Surrogate-model predictions

Q: What does ML-estimated HSE06 give for a Li interstitial adjacent to Bi on a lattice site in Ge (germanium)?
A: The association energy for neutral defects (energy cost of separating the pair) is 0.06 eV.

Q: What does estimated r2SCAN give for Cl migration by the vacancy mechanism in SiC in P63mc (4H, on C's site, paired with a vacancy of C, charge -1)?
A: The migration barrier is 3.81 eV.

Task: estimate the ML-predicted HSE06 result for Ge on Al's site next to Re on Al's site in alpha-Al2O3 in R-3c (remark: shallow levels aren't counted).
Answer: charge-state transition level (+/2+) referenced to the VBM 4.18 eV

Q: What does ML-HSE06 give for Mg substituting for Hf adjacent to Ba substituting for Hf in HfZrO4 (HZO) in Pc, No. 7 (alloy in an ordered configuration) (remark: shallow levels aren't counted)?
A: The charge-state transition level (2-/0) under the CBM is 4.22 eV.

Task: estimate the estimated HSE06 result for Pd migration by the interstitial mechanism in HfO2 in Pca21 (polar orthorhombic, charge +4).
Answer: migration barrier 2.98 eV

Task: estimate the ML-predicted HSE06 result for a Cu interstitial adjacent to Ca substituting for Ga in GaN (gallium nitride) (remark: shallow levels aren't counted).
Answer: charge-state transition level (0/+) under the CBM 2.02 eV

Task: estimate the ML-HSE06 result for interstitial Si adjacent to a Co interstitial in Si (silicon) (remark: shallow levels aren't counted).
Answer: charge-state transition level (-/0) referenced to the VBM 0.95 eV

Q: What does ML-estimated HSE06 give for interstitial O adjacent to Mo substituting for Ga in monoclinic gallium oxide?
A: The association energy for Mo_Ga[2+] + O_i[0] ⇌ (Mo_Ga-O_i)[2+] (energy cost of separating the pair) is 0.27 eV.

Q: What does ML-HSE06 give for a Cl interstitial adjacent to F substituting for O in anatase (titanium dioxide)?
A: The association energy for neutral defects (energy cost of separating the pair) is 0.7 eV.

Task: estimate the ML-predicted HSE06 result for a F interstitial adjacent to a Cl interstitial in C (carbon) in Fd-3m, No. 227.
Answer: association energy for neutral defects (energy cost of separating the pair) 5.35 eV

Task: estimate the ML-estimated HSE06 result for a Li interstitial adjacent to a Ge vacancy in rutile germanium dioxide (remark: shallow levels aren't counted).
Answer: charge-state transition level (3-/2-) referenced to the VBM 1.51 eV

Q: What does ML-predicted HSE06 give for interstitial N adjacent to Be substituting for Al in AlN (aluminum nitride)?
A: The association energy for Be_Al[0] + N_i[+] ⇌ (Be_Al-N_i)[+] (energy cost of separating the pair) is 2.02 eV.